Machine-learning estimates for materials that may not exist (not simulated directly):

ML-r²SCAN gives amorphous La58Ge42 oxynitride with 33% N (remark: a learned potential made the glass) a formation energy of -2.4 eV/atom.
ML-r²SCAN gives orthorhombic Ni1 Sn1 Sr1 (210) [Pnma, orthorhombic] a work function of 3.2 eV.
ML-r²SCAN and r²SCAN+rVV10 predicts that monoclinic Al1 Na2 P2 S7 [C2/m, monoclinic] has a static permittivity of 8.
ML-r²SCAN predicts that triclinic In2 Rb2 Sn1 Te9 [P$\bar{1}$, triclinic] has an electronic permittivity by r2SCAN of 9.
ML-r²SCAN and r²SCAN+rVV10 predicts that monoclinic Ag1 Ga1 Se1 Te1 [Cc, monoclinic] has a static permittivity of 11.
ML-r²SCAN gives Bi$_{3}$Sr on top of ZrO$_{2}$ (remark: a learned potential made the glass; this method failed a lab check) an effective work function of 3.7 eV.
ML-r²SCAN+rVV10 with HSE06 band edges gives F-43m InAs(111)A on F-43m AlP(111)A, fit 2 a valence offset (film less substrate) of 1.1 eV.
ML-r²SCAN+rVV10 with HSE06 band edges predicts that the monolayer HfSe$_{2}$/Ta (110) interface (remark: this method failed a lab check) has an electron barrier of 0.3 eV.
ML-r²SCAN predicts that Ga on AlGaSb2(001) has an interface energy of 0.5 J/m².
ML-r²SCAN+U and HSE06 predicts that trigonal Al2 F9 Fe1 [P$\bar{3}$m1, trigonal] has a static permittivity of 5.8.
an ML model of a learned potential predicts that amorphous As84Y16 oxide has a density of 3.8 g/cm³.
ML-r²SCAN gives rhombohedral Co1 Ge1 Sc6 [R3m, rhombohedral] a bulk modulus of 68 GPa.
ML-r²SCAN+rVV10 predicts that melt-quenched amorphous SiO$_{2}$-K$_{2}$O-CaO (molar ratio 70.5:15.6:13.9) (remark: a learned potential made the glass) has a formation energy of -2.9 eV/atom.
ML-PBEsol+SOC predicts that hexagonal As1 Ga1 In3 Sn3 Zr10 [P6$_{3}$/mcm, hexagonal] has a resistivity at 300 K of 95 μΩ cm.
ML-r²SCAN with HSE06's shift predicts that melt-quenched amorphous S$_{43}$As$_{31}$Ge$_{26}$ (remark: a learned potential made the glass; this method failed a lab check) has an estimated Tauc gap of 1.4 eV.
ML-r²SCAN gives orthorhombic As1 Bi1 Ga2 O8 [Cmmm, orthorhombic] a mean electron mass of 0.27 electron masses.
ML-PBEsol+SOC predicts that orthorhombic Co2 Nb2 Ni1 [Immm, orthorhombic] has a resistivity at 300 K of 45 μΩ cm.
ML-r²SCAN+U gives Ba2CuIrO6 [I4/m] a hole mass of 4 m_e.
ML-r²SCAN+rVV10 gives melt-quenched amorphous Si$_{0.53}$Al$_{0.34}$B$_{0.13}$O$_{1.33}$N$_{0.29}$ (remark: a learned potential made the glass) a formation energy of -2.6 eV/atom.
ML-r²SCAN with HSE06 band edges predicts that Mg on Sn's site in MgSnO3 [Pbca] (in the growth that favours it most) (remark: further charges may be stable) has a formation energy with Fermi level in mid gap of 2.6 eV.
ML-r²SCAN predicts that monoclinic ordered Ti$_{0.5}$Hf$_{0.5}$O$_{2}$ (11$\bar{1}$) [P2/c, monoclinic] has an ionization potential of 7.4 eV.
ML-r²SCAN+rVV10 gives CaAg2GeOSe3 [C2/c] a mean electron mass of 0.21 electron masses.
ML-r²SCAN with HSE06 band edges predicts that the interface between HfNi$_{2}$Si$_{2}$ and GaAs (110) (remark: this method failed a lab check) has an electron barrier of 0.6 eV.
ML-r²SCAN+rVV10 gives the RbNdSe$_{2}$ (10$\bar{1}$4)/GaSb (110) interface (remark: this method failed a lab check) a work of separation of 0.4 J/m².